Provenance: each value below was estimated by a machine-learned model emulating the named method, and none was calculated or measured. Some random noise has been added.

For a complex of interstitial C and a single La atom replacing Ge at nearest-neighbour separation in germanium (remark: all defects neutral), ML-HSE06 gives the pair binding energy as 2.3 eV.
The defect-defect binding energy obtained with ML-HSE06 for a single Re atom replacing Ge directly beside H at a site normally held by Ge in Ge (remark: all defects neutral) is 1.8 eV.
In this work, the complex binding energy (sum of the two neutral formation energies minus that of the neutral pair) for substitutional Nb on the Ge site in the first coordination shell of an interstitial vanadium atom in SiGe, ordered as zinc blende (the real alloy is random) at the ML-HSE06 level is 1.97 eV.
For a monovacancy with two Ga substituted in its first shell in Ge (Fd-3m) with an interstitial S atom attached (remark: all defects neutral), the ML-HSE06 incremental interstitial binding energy is about 4.48 eV.
At the ML-HSE06 level, the binding energy (cost of moving the two defects far apart, all species neutral) for a pair of adjacent defects in SiGe (F-43m) comprising substitutional Zr on the Si site and the Zr interstitial is about 1.6 eV.
What does ML-HSE06 give for the defect-defect binding energy of Zr substituting for Ge paired with an extra Na atom between lattice sites at nearest-neighbour distance in SiGe (remark: all defects neutral)? about 1.1 eV.
Density functional theory with ML-HSE06 puts the binding energy for the nearest-neighbour configuration of Zn at an interstitial site and Pt on the Si sublattice in Si (remark: all defects neutral) at 2.37 eV.
Going by ML-HSE06, the pair binding energy (energy of the isolated neutral defects minus that of the neutral pair) for an interstitial Ru atom with the Hf interstitial as its nearest neighbour in silicon should be 1.2 eV.
Our ML-HSE06 estimate of the neutral-state binding energy for SiGe with Sb on the Si sublattice sitting right next to a single H interstitial is 0.28 eV.
This section concerns the Ni interstitial immediately neighbouring a single F interstitial in SiGe, ordered as zinc blende (the real alloy is random), whose binding energy (separated minus paired, all defects neutral) in ML-HSE06 is 0.9 eV.
This section concerns Ge (Fd-3m) with a single Zr atom replacing Ge sitting right next to Pt on a host lattice site (remark: all defects neutral), whose pair binding energy in ML-HSE06 is 1.5 eV.
Based on ML-HSE06, the defect-pair binding energy (all species neutral, positive for attraction) for the Br-on-Ge substitution in the first coordination shell of the Ta-on-Ge substitution in SiGe is estimated at 1.2 eV.
In the case of interstitial Ru next to Mn at an interstitial site in Ge (Fd-3m), the pair binding energy (energy of the isolated neutral defects minus that of the neutral pair) from ML-HSE06 is 1.3 eV.
ML-HSE06 puts the binding energy (drop in energy from two distant neutral defects to one neutral pair) for Pt at a site normally held by Ge with Re substituting for Ge as its nearest neighbour in SiGe, ordered as zinc blende (the real alloy is random) at 0.1 eV.
Turning to Br substituting for Si with the S-on-Si substitution as its nearest neighbour in Si (Fd-3m), the ML-HSE06 neutral complex binding energy amounts to 2.7 eV.
Here the neutral-pair binding energy (positive when the pair is more stable than its separate neutral parts) for a defect pair in SiGe (F-43m) with Cu occupying one Si site next to the N_Ge substitutional defect is given by ML-HSE06 as 2.17 eV.
